| Compound | Symmetry | Case | Theory | Remark | Result |
|---|---|---|---|---|---|
| LiTaSe2 | #194 | lithium vacancy defect | an ML model of the study of a defect (r²SCAN, against HSE06's band edges) | further charges may be stable | defect's formation energy in mid-gap, under the growth that favours it -0.33 eV |
| BiSb7Te12 | #12 | cobalt interstitial defect | an ML model of the study of a defect (r²SCAN+rVV10, against HSE06's band edges) | further charges may be stable | defect's formation energy in mid-gap, under the growth that favours it 1.59 eV |
| CsVB2O6 | Pmn21 | interstitial B, in the growth that favours it most | ML-r²SCAN with HSE06 band edges | further charges may be stable | formation energy with Fermi level in mid gap 0.55 eV |
| Ba2CaO3 | P-3m1 | interstitial H | an ML model of the study of a defect (r²SCAN, against HSE06's band edges) | further charges may be stable | defect's formation energy in mid-gap, under the growth that favours it 0.26 eV |
| Cd2Ga2S5 | C2 | Sb on S's site | an ML model of the study of a defect (r²SCAN, against HSE06's band edges) | further charges may be stable | defect's formation energy in mid-gap, under the growth that favours it 1.39 eV |
| Ag2GaAlSe4 | #82 | substitutional fluorine impurity at the selenium site, at the chemical potential limit most favorable to the defect | ML-r²SCAN+rVV10 with HSE06 band edges | further charges may be stable | formation energy with Fermi level in mid gap 1.96 eV |
| CdZn2S3 | Cc | F on S's site, in the growth that favours it most | ML-r²SCAN with HSE06 band edges | further charges may be stable | formation energy with Fermi level in mid gap 0.77 eV |
| Cd4BeS5 | I-4 | interstitial S, in the growth that favours it most | ML-r²SCAN with HSE06 band edges | further charges may be stable | formation energy with Fermi level in mid gap 1.64 eV |
| SiS2 | P-3m1 | P on Si's site | an ML model of the study of a defect (r²SCAN+rVV10, against HSE06's band edges) | further charges may be stable | defect's formation energy in mid-gap, under the growth that favours it 0.62 eV |
| SrZnPF | #129 | antisite fluorine on the phosphorus sublattice, at the chemical potential limit most favorable to the defect | ML-r²SCAN with HSE06 band edges | further charges may be stable | formation energy with Fermi level in mid gap 1.84 eV |
| strontium magnesium fluoride | #36 | fluorine vacancy defect, at the chemical potential limit most favorable to the defect | ML-r²SCAN with HSE06 band edges | further charges may be stable | formation energy with Fermi level in mid gap -1.93 eV |
| MgZrSnO4 | #2 | oxygen vacancy defect, at the chemical potential limit most favorable to the defect | ML-r²SCAN with HSE06 band edges | further charges may be stable | formation energy with Fermi level in mid gap 2.09 eV |
| ordered Ga0.75Al0.25N | #8 | substitutional lithium impurity at the aluminum site | an ML model of the study of a defect (r²SCAN, against HSE06's band edges) | further charges may be stable | defect's formation energy in mid-gap, under the growth that favours it 3.12 eV |
| La3InTe6 | #36 | hydrogen interstitial defect, at the chemical potential limit most favorable to the defect | ML-r²SCAN+rVV10 with HSE06 band edges | further charges may be stable | formation energy with Fermi level in mid gap 1.54 eV |
| Zr3O3N2 | Cmcm | Mg on Zr's site | an ML model of the study of a defect (r²SCAN, against HSE06's band edges) | further charges may be stable | defect's formation energy in mid-gap, under the growth that favours it 2.69 eV |
| CuSbS3 | R-3 | Sn on Sb's site, in the growth that favours it most | ML-r²SCAN+rVV10 with HSE06 band edges | further charges may be stable | formation energy with Fermi level in mid gap 0.64 eV |
| BaCu2O2 | #141 | substitutional fluorine impurity at the oxygen site, at the chemical potential limit most favorable to the defect | ML-r²SCAN with HSE06 band edges | further charges may be stable | formation energy with Fermi level in mid gap 2.48 eV |
| La5Y2Bi3O15 | #62 | oxygen vacancy defect | an ML model of the study of a defect (r²SCAN, against HSE06's band edges) | further charges may be stable | defect's formation energy in mid-gap, under the growth that favours it 1.54 eV |
| CdSiN2 | Pna21 | Fe on Si's site | an ML model of the study of a defect (r²SCAN, against HSE06's band edges) | further charges may be stable | defect's formation energy in mid-gap, under the growth that favours it 2.00 eV |
| ordered Ga0.5Al0.5As | #115 | substitutional bismuth impurity at the arsenic site, at the chemical potential limit most favorable to the defect | ML-r²SCAN with HSE06 band edges | further charges may be stable | formation energy with Fermi level in mid gap 1.11 eV |
| cadmium silicon phosphide | #122 | substitutional oxygen impurity at the phosphorus site, at the chemical potential limit most favorable to the defect | ML-r²SCAN with HSE06 band edges | further charges may be stable | formation energy with Fermi level in mid gap 2.04 eV |
| ordered ZnTe0.875S0.125 | #216 | antisite tellurium on the zinc sublattice, at the chemical potential limit most favorable to the defect | ML-r²SCAN with HSE06 band edges | further charges may be stable | formation energy with Fermi level in mid gap 1.74 eV |
| SnGeS3 | #14 | substitutional arsenic impurity at the tin site, at the chemical potential limit most favorable to the defect | ML-r²SCAN+rVV10 with HSE06 band edges | further charges may be stable | formation energy with Fermi level in mid gap 0.87 eV |
| BaNiO2 | #63 | substitutional praseodymium impurity at the barium site, at the chemical potential limit most favorable to the defect | ML-r²SCAN with HSE06 band edges | further charges may be stable | formation energy with Fermi level in mid gap 0.85 eV |